Estimates, from a fitted model

compound | ML-estimated incompressibility [GPa]
Ca<sub>1.8</sub>Ba<sub>0.2</sub>GaSiN, 65
NaSeNO (Pnma), 21
LaGa<sub>12</sub>Os<sub>4</sub>, 120
CoAuF<sub>6</sub>, 24
Hg<sub>4</sub>In<sub>6</sub>Se<sub>18</sub>SiZn<sub>3</sub>, 38
CaCoPb<sub>2</sub>, 57
CInTi<sub>3</sub> (No. 221), 150
AlAsSe<sub>4</sub>, 19
SrMnF<sub>9</sub>, 27
LaNi, 53
LiAsC<sub>2</sub>S<sub>6</sub>, 14
CaCuC<sub>2</sub>O<sub>6</sub> (No. 11), 76
AgPS<sub>2</sub>, 31
AlB<sub>4</sub>, 180
RuSe<sub>1.6</sub>S<sub>0.4</sub>, 160
Pb3CdTa2O9, 100
BaWO<sub>3</sub>, 190
In<sub>2</sub>Ti<sub>2</sub>O<sub>7</sub> (No. 227), 220
Cs2Te0.02S4.98, 12
Lu<sub>3</sub>Pd<sub>1.88</sub>Ag<sub>0.12</sub>, 90
CaCoNiSb<sub>2</sub>, 76
Ca<sub>3</sub>ScO, 49
aluminum monoselenide (AlSe), 30
MnSbCu<sub>2</sub>, 90